Properties predicted by machine learning for materials that may not exist

Crystal; Space group; Case; Method; Result
Sc2Zr2Ni3 intermetallic; C2/m; (31-1) facet; ML-RPBE; ΔE_H (RPBE) -0.84 eV
LiPd2Al intermetallic; P4/mmm; (111) facet; ML-RPBE; ΔE_CO* (RPBE) -0.71 eV
PrW2Zn2Y; P4/mmm; (101) surface; an ML model of the study of adsorption in HSE06 (starting from r2SCAN+rVV10's structures); adsorption energy E_ads of CO calculated with the HSE06 hybrid functional -2.67 eV
Cd2AlSn2 intermetallic; P-3m1; (0001) facet; an ML model of the study of adsorption in HSE06 (starting from r2SCAN's structures); adsorption energy E_ads of H at the HSE06 level 0.45 eV
nickel beryllium boride (Ni2Be3B); R-3m; (01-12) facet; ML-RPBE; ΔE_N (RPBE) -0.75 eV
Ba2RhPd intermetallic; P2_1/m; (100) facet; ML-RPBE; ΔE_OH* (RPBE) -1.40 eV
Mg5AgAu3 intermetallic; P6_3/mcm; (10-12) facet; ML-RPBE; ΔE_H (RPBE) 0.02 eV
Mn3Rh3Pt2 intermetallic; R3m; (11-20) facet; ML-r2SCAN meta-GGA; adsorption energy E_ads of F at the r2SCAN level -0.99 eV
ZnZr3C2; P63/mmc; (0001) surface; ML-RPBE; ΔE_H (RPBE) -1.20 eV
Sr2LiAl2 intermetallic; C2/c; (110) facet; an ML model of the study of adsorption in HSE06 (starting from r2SCAN+rVV10's structures); adsorption energy E_ads of CO calculated with the HSE06 hybrid functional -1.32 eV
K8Mo3O16As; P-1; (100) facet; an ML model of the study of adsorption in HSE06+D4 (starting from r2SCAN's structures); H adsorption energy (HSE06+D4) -2.75 eV
NaV33Cu2Zn22GaGe5; Amm2; (100) surface; ML-RPBE; ΔE_H (RPBE) -0.58 eV
ordered ReSi0.25Sn0.5Ge0.25O2; P-1; (2-21) facet; ML-RPBE; ΔE_N (RPBE) 0.20 eV
Au3Rh9Cr6Ba6N5; I4/mmm; (100) facet; ML-RPBE; ΔE_COOH* (RPBE) -1.55 eV
platinum tin antimonide (PtSn32Sb31); Cm; (511) facet; ML-r2SCAN meta-GGA; OOH adsorption energy (r2SCAN) 3.26 eV
ytterbium boride (YbB6); Pm-3m; (100) facet; ML-r2SCAN meta-GGA; adsorption energy E_ads of H at the r2SCAN level -1.23 eV
Y2MnIr4Si3; P-4m2; (100) surface; ML-RPBE; ΔE_S (RPBE) -2.30 eV
GeSi7; I-43m; (211) surface; an ML model of the study of adsorption in HSE06 (starting from r2SCAN's structures); adsorption energy E_ads of O at the HSE06 level -1.24 eV
calcium bismuth antimonide (Ca2Bi4Sb); I4/mmm; (110) facet; ML-RPBE; ΔE_OH* (RPBE) -0.54 eV
scandium zirconium selenide (Sc2ZrSe5); Pbam; (100) facet; an ML model of the study of adsorption in HSE06+D4 (starting from r2SCAN+rVV10's structures); ΔE_ads(CO) at the HSE06-D4 level -0.68 eV
MnCs2TeO6; P6_322; (0001) facet; an ML model of the study of adsorption in HSE06+D4 (starting from r2SCAN's structures); ΔE_ads(CO) at the HSE06-D4 level -0.43 eV
Zr4Ge4Sb3N; P4mm; (001) facet; an ML model of the study of adsorption in HSE06+D4 (starting from r2SCAN's structures); H adsorption energy (HSE06+D4) -0.22 eV
Y2Al4Ba; Pbam; (001) surface; ML-RPBE; ΔE_OH* (RPBE) -1.65 eV
YFeGa2 intermetallic; P-1; (001) facet; ML-RPBE; ΔE_H (RPBE) -0.35 eV
Cu9Ag intermetallic; Pmmm; (016) facet; an ML model of the study of adsorption in HSE06 (starting from r2SCAN's structures); adsorption energy E_ads of H at the HSE06 level -0.31 eV
nickel zinc carbide (Ni3Zn3C); Fd-3m; (210) facet; an ML model of the study of adsorption in HSE06+D4 (starting from r2SCAN's structures); O adsorption energy (HSE06+D4) -0.32 eV
AuSn2 intermetallic; I4/mcm; (110) facet; ML-RPBE; ΔE_H (RPBE) 0.37 eV
titanium tin oxide (Ti2Sn3O10); Cmmm; (100) facet; an ML model of the study of adsorption in HSE06+D4 (starting from r2SCAN's structures); O adsorption energy (HSE06+D4) 3.33 eV
yttrium bismuth vanadium oxide (YBiV2O8); I-4m2; (100) facet; ML-r2SCAN meta-GGA; adsorption energy E_ads of H at the r2SCAN level -0.08 eV
ScB6; Pm-3m; (111) surface; an ML model of the study of adsorption in HSE06+D4 (starting from r2SCAN's structures); H adsorption energy (HSE06+D4) -0.49 eV
VNb3Zr6Hf2N12; Pnma; (010) facet; ML-RPBE; ΔE_OH* (RPBE) -1.48 eV
Nd3B2N4; Immm; (011) surface; an ML model of the study of adsorption in HSE06 (starting from r2SCAN's structures); adsorption energy E_ads of H at the HSE06 level -0.94 eV